ML estimates for known or invented materials:

1. tetragonal AgMn3Sr3CO8 [I-4], silicon on the carbon site: ML-DFT-HSE06 (remark: further charges may be stable) transition level above valence band (+1/0) 0.3 eV